Values estimated by a neural network for possibly hypothetical materials

When Pd5ZnAl4 [P4/mmm] is calculated with ML-r2SCAN, the Poisson ratio is 0.356.
We ran ML-r2SCAN and HSE06 on orthorhombic La₃YO₆ [Pba2] and found that its largest longitudinal d is 3.1 pC/N.